formula & space group & case & method & remark & result \\
\hline
LaCo5/GaN (0001) contact & - & - & ML-r²SCAN & - & interface energy 1.21 J/m^2 \\
cesium ditungstate & P2_1/c & - & ML-r²SCAN & - & static dielectric constant κ 15.2 \\
ZrSi/Cd2SeTe (001) contact & - & - & ML-r²SCAN & - & interface energy 0.26 J/m^2 \\
glassy HfPbTiOx (Hf:Pb:Ti = 65:29:6) & - & - & ML-r2SCAN+rVV10 & a learned potential made the glass & tensile modulus 89 GPa \\
Ir6CoCr & P-6m2 & - & ML-r²SCAN & - & plasma frequency ω_p 4.85 eV \\
Na2Ba3Fe4F20 & P21/c & - & ML-r2SCAN+U & - & average electron effective mass 48 m0 \\
HfCdCs2S4 & Fddd & Sb_S & an ML model of the study of a defect (r2SCAN+rVV10, against HSE06's band edges, with one trapped carrier's self-interaction removed) & further charges may be stable & ΔE_f of the defect at midgap under optimal growth conditions for its formation 1.84 eV \\
VBi2Cl5 & P4/mmm & - & ML-HSE06 & - & estimated VBM–CBM gap 1.02 eV \\
Cd2V3Si2BO12 & P2_1 & - & ML-r2SCAN+U & - & hole effective mass m_h* 15.7 m0 \\
Ni6ZnSn & P4/mmm & - & ML-LDA & - & bulk modulus B_0 213 GPa \\
lead metatantalate & C2/c & 300 K & ML-r²SCAN & - & lattice contribution to thermal conductivity in the isotopically pure limit 3.5 W/mK \\
(100) KCaSeO4F surface & C2/c & from the bulk band edges & ML-r²SCAN & - & VBM depth below vacuum 7.31 eV \\